Task: estimate the ML-r²SCAN result for CaSeY2 (Cmcm).
Answer: max. plasma freq. 2.57 eV

Task: estimate the ML-r²SCAN result for ordered ScIrGe0.5Si0.5 (Pmc2_1).
Answer: max. plasma freq. 3.34 eV